Q: What does ML-r²SCAN give for the FrBe₂BO₃F₂(0001) surface in R32, no. 155?
A: The surface energy per unit area is 0.42 J m⁻².

Task: estimate the ML-r2SCAN+rVV10 result for Fd-3m Ge(100) on Fm-3m SrO(100) (remark: this method failed a lab check).
Answer: interface separation energy 0.89 J m⁻²

Task: estimate the ML-r2SCAN+rVV10 result for the (100) surface of Cs2CdSiO4 in Pnnm.
Answer: VBM depth below vacuum 4.42 eV

Q: What does ML-r2SCAN+rVV10 give for Pd₂Hg₂I₁₇ in Cmcm, no. 63?
A: The E_f is -0.18 eV atom⁻¹.

Task: estimate the ML-r²SCAN result for amorphous Si₀.₇₆Mg₀.₂₄O₁.₅₆N₀.₁₄ (remark: a learned potential made the glass).
Answer: energy of formation per atom -2.73 eV atom⁻¹

Task: estimate the ML-HSE06 on a learned potential's paths result for antimony vacancy diffusion in HfLaSbO₅ in Pca2₁, no. 29 (ion charge: 2, path: the easiest).
Answer: migration energy 1.88 eV

Task: estimate the ML-HSE result for the (10-1) surface of Li4O(O2) in Pm (from the bulk band edges).
Answer: VBM depth below vacuum 4.87 eV

Q: What does ML-r²SCAN give for Be₂GeSiP₄ in P4₁22, no. 91?
A: The r2SCAN-BTE orientationally averaged lattice thermal conductivity at 300 K in the isotopically pure limit is 51 W m-1 K-1.

Q: What does ML-r²SCAN give for Nb3Sn on GaAs(110)?
A: The specific interfacial energy is 0.64 J m⁻².

Task: estimate the ML-r2SCAN+rVV10 result for a cubic CoSi(110)/orthorhombic Ca₃VN₃(001) junction (remark: this method failed a lab check).
Answer: interface separation energy 2.03 J m⁻²

Q: What does ML-HSE06 + SOC give for GaAs0.875Sb0.125/Al0.5625Ga0.4375As on AlAs(001) (remark: this method failed a lab check)?
A: The ΔEv (GaAs₀.₈₇₅Sb₀.₁₂₅ relative to Al₀.₅₆₂₅Ga₀.₄₃₇₅As) is 0.54 eV.

Q: What does ML-r²SCAN give for neutral V_Si in Ti₃Sc₂Zr₄Si₃ in P4₂/n, no. 86 (Si-rich regime)?
A: The defect formation enthalpy ΔHf is 4.05 eV.

Q: What does ML-r2SCAN+rVV10 give for MnLiPo₂ in Pnnm, no. 58?
A: The E_f is -0.50 eV atom⁻¹.

Q: What does ML-r²SCAN give for a single P ↔ Cs site swap in GaCs₂P in I4̄, no. 82 (charge: 0)?
A: The site-exchange energy for two neighboring atoms is 2.67 eV.

Q: What does ML-r²SCAN give for a single Ge ↔ Ir site swap in IrGe₂ in Cmce, no. 64 (charge: 0)?
A: The site-exchange energy for two neighboring atoms is 2.44 eV.

Q: What does ML-r2SCAN+rVV10 with HSE06 band edges give for a tetragonal Mn₂Au(001) contact on orthorhombic Rb₂S₅(001) (remark: this method failed a lab check)?
A: The Schottky barrier height for electrons is 1.69 eV.